Q: What does ML-r2SCAN give for CsGd(CO3)2 in P-1?
A: The estimated band gap is 4.5 eV.

Task: estimate the ML-r2SCAN result for BaLa2Al9 in R-3m.
Answer: estimated band gap 0.0 eV